Estimated by a model fitted to DFT

rutile SnO2 in P42/mnm, N substituting for O immediately neighbouring interstitial Be; ML-predicted HSE06; binding energy in the neutral charge state 2.19 eV
4H-SiC, Te on Si's site next to interstitial Be; ML-predicted HSE06 (remark: shallow levels aren't counted); ε(+2/+1) − E_V 2.14 eV
alpha-quartz SiO2 in P3221, Sb_Si substitution paired with interstitial Na; surrogate HSE06 (remark: shallow levels aren't counted); thermodynamic charge transition level (+1/0) from the valence band 3.45 eV
GeO2 in P42/mnm, interstitial H atoms in charge state -1, rutile; ML-predicted HSE06; migration energy 0.79 eV
wurtzite GaN in P63mc, Ag_Ga-Be_Ga complex; ML-predicted HSE06 (remark: shallow levels aren't counted); position of the -2/-3 level above the VBM 2.29 eV
monoclinic ZrO2, Be_Zr-O_i pair; ML-HSE06 (remark: shallow levels aren't counted); 0/-2 ionization level above the VBM 1.92 eV
wurtzite ZnO, Cd in place of one Zn atom next to Mn on the Zn site; ML-HSE06; energy lowering upon pairing, Cd_Zn(0) + Mn_Zn(0) → Cd_Zn–Mn_Zn(0) 0.13 eV
ZnSe, vacancy-assisted Ti on Zn sites (with V_Zn), q = 0, zinc-blende; ML-estimated r2SCAN; migration barrier 1.52 eV
α-Al2O3, Al vacancy next to the Al_O substitutional defect; surrogate HSE06; binding energy (positive if they attract) (Al_O(+3) + v_Al(-3) → Al_O–v_Al(0)) 5 eV
monoclinic Ga2O3, vacancy on the O site paired with a Na atom at an interstitial site; estimated HSE06 (remark: shallow levels aren't counted); +3/+1 transition level relative to the CBM (downward) 1.78 eV
diamond cubic Si, Ag at a Si site paired with B on the Si site; estimated HSE06; binding energy with pair and constituents neutral 0.8 eV
monoclinic HfO2, Y at a site normally held by Hf and P substituting for Hf on neighbouring sites; ML-predicted HSE06 (remark: shallow levels aren't counted); energy of the +1/0 transition above the valence band top 0.58 eV
Ni in Fm-3m, Sc_Ni with a neighbouring V_Ni, fcc; ML-predicted r2SCAN; energy barrier for diffusion (excluding formation) 1.36 eV
wurtzite AlN in P63mc, Sn on Al's site next to Ti on Al's site; surrogate HSE06; binding energy (positive if they attract) (Sn_Al(-1) + Ti_Al(-1) → Sn_Al–Ti_Al(-2)) 0.23 eV
HfSiO4, -1 state of O-site As with an adjacent O vacancy, zircon-type; surrogate HSE06; long-range migration barrier 4.12 eV
zinc-blende InP in F-43m, C substituting for In as a nearest neighbour of one Co atom in an interstitial position; ML-estimated HSE06; defect-pair binding energy for C_In(-1) + Co_i(+1) → C_In–Co_i(0) 1.28 eV
AlAs in F-43m, interstitial Pd [0], zinc-blende; estimated HSE06; hopping barrier for long-range diffusion 0.46 eV
zinc-blende ZnS, single C atom replacing S and a single C atom replacing S on neighbouring sites; surrogate HSE06 (remark: shallow levels aren't counted); thermodynamic -1/-2 level above the valence band 1.87 eV
Y2O3 in Ia-3, interstitial Lu [+3], bixbyite; estimated HSE06; kinetic barrier to long-range diffusion 1.9 eV
hexagonal La2O3 in P-3m1, complex of an Al atom occupying a La site and P in place of one La atom; ML-predicted HSE06; binding energy of the pair in charge state -4 0.29 eV
sinoite (Si2N2O), P on O's site next to interstitial Li; surrogate HSE06; neutral binding energy 4.48 eV
Ge-I, C_i defect with a single Cl interstitial as its nearest neighbour; ML-HSE06 (remark: shallow levels aren't counted); transition level for +1/0 relative to the VBM 0.38 eV
β-Si3N4 in P63/m, nearest-neighbour configuration of Mn occupying one Si site and Fe occupying one Si site; ML-HSE06 (remark: shallow levels aren't counted); thermodynamic +1/0 level above the valence band 0.45 eV
C in Fd-3m, vanadium migration by the interstitial mechanism, diamond-cubic, charge +3; ML-estimated hybrid DFT (HSE06); migration barrier 1.54 eV
2H-MoS2 in P63/mmc, first-neighbour pair formed by a single Nb atom replacing Mo and Li at a site normally held by Mo; ML-estimated HSE06; binding energy (positive if they attract) (Li_Mo(-2) + Nb_Mo(-1) → Li_Mo–Nb_Mo(-3)) -0.69 eV
HfZrO4 in Pc, extra Li atom between lattice sites with C at a site normally held by O as its nearest neighbour, an ordered alloy; ML-estimated HSE06; binding energy of the complex formed via C_O(+6) + Li_i(+1) → C_O–Li_i(+7) -0.49 eV
rhombohedral LaAlO3, Sb on the Al sublattice and P occupying one O site side by side; ML-HSE06; binding energy at E_F = the valence band's top -3.08 eV